Estimates for ideal, clean interfaces

Within ML-estimated r2SCAN+rVV10, the Na2Te(111)/cubic GaN(110) interface is found to have a work of separation of 0.9 J/m².
Within ML-estimated r2SCAN+rVV10, the InP(100)/SrMg2Bi2(0001) interface is found to have a work of separation of 1.22 J/m².
the SiC(100) (F-43m)/rhombohedral LaAlO3(01-12) interface was studied in ML-estimated r2SCAN+rVV10, where its work of separation equals 2.05 J/m².
Within ML-estimated r2SCAN+rVV10, the Ta3Al2C(110)/Mo3Al2C(100) interface is found to have a work of separation of 4.76 J/m².
Within ML-estimated r2SCAN+rVV10, the Ti6Ge5(110)/cubic BN(110) interface (remark: this method failed a lab check: work of separation) is found to have a work of separation of 1.52 J/m².
the TaO2(100)/cubic La(111) interface was studied in ML-estimated r2SCAN+rVV10, where its work of separation equals 1.93 J/m².
Within ML-estimated r2SCAN+rVV10, the Mo2GaC(0001)/ZnP2(001) interface (remark: this method failed a lab check: work of separation) is found to have a work of separation of 2.78 J/m².
Within ML-estimated r2SCAN+rVV10, the Fe(110)/monoclinic Al2O3(100) interface (remark: this method failed a lab check: work of separation) is found to have a work of separation of 0.82 J/m².
Within ML-estimated r2SCAN+rVV10, the Pd(110)/Ni3Si(110) interface is found to have a work of separation of 4.66 J/m².
the BaSnO3(110)/PrScO3(100) interface was studied in ML-estimated r2SCAN+rVV10, where its work of separation equals 3.02 J/m².
Within ML-estimated r2SCAN+rVV10, the Ni(111)/HfSi2(111) interface (remark: this method has passed no lab check, and failed one on pairs that react) is found to have a work of separation of 4.06 J/m².
the NdRhO3(001)/SrSnO3(001) interface was studied in ML-estimated r2SCAN+rVV10, where its work of separation equals 3.09 J/m².
Within ML-estimated r2SCAN+rVV10, P-6m2 MoP(0001) on Fm-3m CaS(100) (remark: this method failed a lab check: work of separation) is found to have a work of separation of 1.49 J/m².
Within ML-estimated r2SCAN+rVV10, the Cd(0001)/NbAs(101) interface is found to have a work of separation of 1.52 J/m².
the YRh2(110)/Si2N2O(100) interface was studied in ML-estimated r2SCAN+rVV10 (remark: this method failed a lab check: work of separation), where its work of separation equals 3.28 J/m².
Within ML-estimated r2SCAN+rVV10, the Cu3Au(111)/KCl(100) interface (remark: this method failed a lab check: work of separation) is found to have a work of separation of 0.37 J/m².
Within ML-estimated r2SCAN+rVV10, the Sn(100)/WSi2(110) interface is found to have a work of separation of 1.72 J/m².
Within ML-estimated r2SCAN+rVV10, Cmcm YGe(001) on Fm-3m Al(100) is found to have a work of separation of 1.69 J/m².
Im-3m Fe(110) on Pbam Bi2Al4O9(100) was studied in ML-estimated r2SCAN+rVV10 (remark: this method failed a lab check: work of separation), where its work of separation equals 0.45 J/m².
Within ML-estimated r2SCAN+rVV10, the SrTl(110)/LaSeF(10-12) interface (remark: this method failed a lab check: work of separation) is found to have a work of separation of 1.39 J/m².
R-3 La4Ti3O12(10-14) on Cmcm Ta3N5(110) was studied in ML-estimated r2SCAN+rVV10, where its work of separation equals 1.73 J/m².
Within ML-estimated r2SCAN+rVV10, the YRh2(110)/CuGaS2(110) interface (remark: this method failed a lab check: work of separation) is found to have a work of separation of 2.1 J/m².
Pmmn RuB2(110) on Pnma Sb2Se3(101) was studied in ML-estimated r2SCAN+rVV10 (remark: this method failed a lab check: work of separation), where its work of separation equals 1.46 J/m².
the ZrN(100)/SrZnO2(100) interface was studied in ML-estimated r2SCAN+rVV10 (remark: this method failed a lab check: work of separation), where its work of separation equals 1.3 J/m².